crystal & method & remark & formation energy [eV/atom] \\
\hline
amorphous Al$_{0.83}$La$_{0.12}$Zr$_{0.05}$O$_{0.61}$N$_{0.61}$ & ML-r2SCAN+rVV10 & a learned potential made the glass & -2.31 \\
Mo$_{63}$Ti$_{29}$Zr$_8$ glass & ML-r²SCAN & a learned potential made the glass & 0.18 \\
amorphous Sn35S65 & ML-r2SCAN+rVV10 & a learned potential made the glass & -0.30 \\
amorphous Ge$_{50}$Te$_{26}$As$_{19}$Se$_5$ & ML-r2SCAN+rVV10 & a learned potential made the glass & 0.08 \\